Surrogate-model predictions

Crystal  Theory  Remark  Work of separation W_sep [J/m2]
Fm-3m BaF2(110) on Immm CsO(010)  estimated r²SCAN+rVV10  -  0.46
interface between La(111) and PdSi(111)  estimated r²SCAN+rVV10  this method has passed no lab check, and failed one on pairs that react  2.99
L12 ThRh3(100)/Pu2C3-type Y2C3(100)  estimated r²SCAN+rVV10  -  3.9
hexagonal Nb3Se4(11-20)/hexagonal Hf3Al3C5(0001)  estimated r²SCAN+rVV10  -  1.49
cubic Pd3Sn(100)/cubic BaSnO3(110)  estimated r²SCAN+rVV10  this method failed a lab check: work of separation  1.53
hexagonal TaS2(0001)/cubic TlBr(100)  estimated r²SCAN+rVV10  this method failed a lab check: work of separation  0.3
cubic AuZn(110)/monoclinic HfSe3(001)  estimated r²SCAN+rVV10  this method failed a lab check: work of separation  0.68
hexagonal Nb4AlC3(0001)/orthorhombic Ag2BaSnS4(010)  estimated r²SCAN+rVV10  this method failed a lab check: work of separation  2.62